Machine-learning estimates, not calculations

At the ML-predicted HSE06 hybrid DFT level, a nearest-neighbor K_Ga–Cl_N pair in GaN (remark: shallow levels aren't counted) shows a (+2/+1) double donor level above the valence band of 0.37 eV.
According to estimated HSE06 hybrid DFT, a nearest-neighbor Ca_In–Al_In pair in cubic In2O3 (remark: shallow levels aren't counted) has a (+2/+1) double donor level above the valence band of 0.13 eV.